A fitted model's guesses for known or invented materials.

CrRh7 in P4/mmm, (112) surface by ML-RPBE => work function 4.80 eV